Approximate values from a learned model for known or invented materials:

crystal; functional; remark; n-SBH [eV]
Ta (110)/BeTe (100) interface; ML-r²SCAN+rVV10 with HSE06 band edges; this method failed a lab check; 1.6
Zr5Te4 (110)/LaOF (001) interface; ML-r²SCAN+rVV10 with HSE06 band edges; this method failed a lab check; 2.4
RuAl (100)/SiS2 (010) interface; ML-r²SCAN+rVV10 with HSE06 band edges; this method failed a lab check; 2.1
Pnnm CrB4(001) on Cmcm InBr(010); ML-r²SCAN+rVV10 with HSE06 band edges; this method failed a lab check; 0.7